Estimates from a network trained on simulations.

Crystal & Space group & Theory & Interband ε2 (1.5 eV) \\
\hline
TbCoSn2 & P21/m & ML-DFT (r2SCAN) & 19.9 \\